Machine-learning estimates, not calculations

When a CaUO4(01-12)/BaMgF4(010) junction is calculated with surrogate r2SCAN+rVV10, the W_sep is 0.4 J/m^2.
We ran surrogate r2SCAN+rVV10 on Pm-3n Nb3Pt(110) on P63/mmc InSe(0001) (remark: this method failed a lab check: work of separation) and found that its W_sep is 2.2 J/m^2.
When P-4m2 InGaAs2(100) [zincblende (110)] on R-3m NaInSe2(11-20) is calculated with surrogate r2SCAN+rVV10, the W_sep is 0.9 J/m^2.
We ran surrogate r2SCAN+rVV10 on an Al(100)/Cu3NbS4(100) junction (remark: this method failed a lab check: work of separation) and found that its W_sep is 1 J/m^2.
We ran surrogate r2SCAN+rVV10 on Nb(110) on LiAlO2(100) (γ-LiAlO2 structure) (remark: this method failed a lab check: a work of adhesion's change between two substrates) and found that its W_sep is 1.2 J/m^2.
We ran surrogate r2SCAN+rVV10 on I4/m Zr5Te4(100) on Fd-3m NdMg2(110) and found that its W_sep is 1.2 J/m^2.
We ran surrogate r2SCAN+rVV10 on a TaSi2(10-11)/SmSI(0001) junction (remark: this method failed a lab check: work of separation) and found that its W_sep is 0.4 J/m^2.
We ran surrogate r2SCAN+rVV10 on a HfSe2(0001)/PbI2(0001) [4H polytype] junction and found that its W_sep is 0.2 J/m^2.